Formula & Space group & Functional & Estimated band gap [eV] \\
\hline
NaAt·2H$_{2}$O & P-1 & ML-HSE & 3.9 \\
Zr$_{3}$Mn$_{3}$Zn$_{4}$Sn$_{2}$Rh$_{4}$ & P-3m1 & ML-HSE & 0.0 \\